ML estimates (not calculations)

| formula | space group | system | method | surface energy σ [J/m2] |
|---|---|---|---|---|
| Al3Pt | Pm-3n | (321) surface | ML-DFT (r2SCAN) | 1.26 |